# ML estimates

- In2CsS3(20-1) slab [Cmmm, #65]: ML-GGA-PBEsol surface energy σ 0.2 J m-2
- Zr (0001) on a rock salt-type ZrC (001) substrate: ML-r2SCAN+rVV10 (remark: this method failed a lab check) work of separation 3.2 J m-2
- LaTe deposited on InP (110): ML-r2SCAN with HSE06 band edges (remark: this method failed a lab check) Schottky barrier Φn 0.2 eV
- ScGaMgS4 [I-4, #82]: ML-r2SCAN and r2SCAN+rVV10 ε∞ 4.7